magnesium thiogallate (MgGa2S4) (P-42m, tetragonal) by ML-r2SCAN and r2SCAN+rVV10 => total (electronic + ionic) dielectric constant 8.0
lanthanum cobalt manganite (La2CoMnO6) (R-3, rhombohedral) by ML-PBEsol+U => total (electronic + ionic) dielectric constant 28.9
ClO5Sm (C2/c, monoclinic) by ML-HSE06 hybrid DFT => total (electronic + ionic) dielectric constant 8.1
CrO6PaRa2 (Fm-3m, cubic) by ML-r2SCAN+U and HSE06 => total (electronic + ionic) dielectric constant 20.6
MgNiTeMoO7 (P4/mmm) by ML-r2SCAN meta-GGA => total (electronic + ionic) dielectric constant 16.1
Ba4FMn2O10SbSc (I41md, tetragonal) by ML-r2SCAN and HSE06 => total (electronic + ionic) dielectric constant 22.0
Hg3V2O8 (C2) by ML-r2SCAN meta-GGA => total (electronic + ionic) dielectric constant 12.8
indium phosphate (InPO4) (Cmcm, orthorhombic) by ML-r2SCAN meta-GGA => total (electronic + ionic) dielectric constant 8.5
Ba13CaMgP14Sn3 (P1, triclinic) by ML-r2SCAN and r2SCAN+rVV10 => total (electronic + ionic) dielectric constant 19.0
Hg2O4Te (C2/c, monoclinic) by ML-r2SCAN+D4 => total (electronic + ionic) dielectric constant 12.9
gallium niobate (GaNbO4) (R32, rhombohedral) by ML-r2SCAN meta-GGA => total (electronic + ionic) dielectric constant 7.2
F9Ga2In3 (P-3m1, trigonal) by ML-r2SCAN meta-GGA => total (electronic + ionic) dielectric constant 35.3
B5CuEuO10 (P21, monoclinic) by ML-r2SCAN and HSE06 => total (electronic + ionic) dielectric constant 7.8
Cu2SnGeS4 (Pmn21) by ML-r2SCAN meta-GGA => total (electronic + ionic) dielectric constant 16.9
BaCo2(AsO4)2 (R-3) by ML-r2SCAN+U and HSE06 => total (electronic + ionic) dielectric constant 10.5
As6O24SrZr4 (Pmmm, orthorhombic) by ML-r2SCAN meta-GGA => total (electronic + ionic) dielectric constant 11.0
sodium nickel fluoride (NaNiF3) (Cm, monoclinic) by ML-r2SCAN+U and HSE06 => total (electronic + ionic) dielectric constant 6.38
O6SiWZr (P1, triclinic) by ML-r2SCANh => total (electronic + ionic) dielectric constant 16.0
O6RuTi2 (Pbcn, orthorhombic) by ML-r2SCANh => total (electronic + ionic) dielectric constant 60.8
nickel iodide (NiI2) (P-3m1, trigonal) by ML-r2SCAN+U+rVV10 and PBEsol+U => total (electronic + ionic) dielectric constant 8.5
Al4BaO7 (P63/m, hexagonal) by ML-r2SCAN meta-GGA => total (electronic + ionic) dielectric constant 10.0
NpO4Ta (I41md, tetragonal) by ML-PBEsol+U => total (electronic + ionic) dielectric constant 36.2
nickel bromide (NiBr2) (R-3m, rhombohedral) by ML-r2SCAN+U+rVV10 and HSE06 => total (electronic + ionic) dielectric constant 5.95
LaGa3O6 (R3) by ML-r2SCAN and HSE06 => total (electronic + ionic) dielectric constant 21.0